Surrogate-model predictions

ML-HSE06 predicts that the Au_Si-Cd_Si complex in 3C-SiC (remark: shallow levels aren't counted) has a -2/-3 level below the conduction band minimum of 0.43 eV.

ML-HSE06 predicts that the Nb_W-P_W complex in 2H-WS2 (P63/mmc) (remark: shallow levels aren't counted) has a E_C − ε(0/-1) of 1.41 eV.

ML-HSE06 predicts that substitutional P on the Si sublattice paired with a H atom at an interstitial site in α-quartz SiO2 (remark: shallow levels aren't counted) has a E_C − ε(0/-2) of 0.57 eV.

ML-estimated HSE06 predicts that the complex formed by fluorine incorporated on the oxygen sublattice and an interstitial vanadium atom in anatase TiO₂ (I4₁/amd) (remark: shallow levels aren't counted) has a (2+/3+) level's depth below the conduction band minimum of 0.63 eV.

surrogate HSE06 predicts that a Ti atom occupying a Hf site paired with Zr at a Hf site in zircon-type HfSiO4 (remark: shallow levels aren't counted) has a distance of the 0/-1 level below the conduction band of 3.49 eV.

ML-HSE06 gives the P_Hf substitutional defect paired with the Al-on-Hf substitution at nearest-neighbour distance in monoclinic HfO2 (P21/c) (remark: shallow levels aren't counted) a charge transition level (0/-2) below the conduction band minimum of 1.39 eV.

ML-HSE06 predicts that the Ge_Be-Cr_i complex in bromellite (BeO) (remark: shallow levels aren't counted) has a CBM-referenced depth of ε(-3/-4) of 0.22 eV.

ML-predicted HSE06 predicts that the nearest-neighbour configuration of N at an interstitial site and a single Cu atom replacing Zn in B4 ZnO (remark: shallow levels aren't counted) has a +2/+1 thermodynamic level below the CBM of 1.96 eV.